According to ML-HSE06 hybrid DFT, the (1 0 3) facet of MgClF in P4/nmm, #129 (from the bulk band edges) has an ionization potential of 9.01 eV.

According to an ML model of the study of adsorption in HSE06 (starting from r²SCAN's structures), the (0001) facet of Ni3GaTe2 in P63/mmc, #194 has a ΔE_ads(HCOO) at the HSE06 level of 0.29 eV.